Within ML-r2SCAN+rVV10, triclinic SnPtS$_3$ [P$\bar{1}$] is found to have an estimated smallest direct gap of 0.98 eV.